Estimated by a model fitted to DFT

Crystal & Space group & Case & Method & Remark & 0/-1 charge-state transition energy above the VBM [eV] \\
\hline
wurtzite AlN & P63mc & manganese in place of one aluminum atom beside lanthanum substituting for aluminum & ML-estimated HSE06 & shallow levels aren't counted & 2.55 \\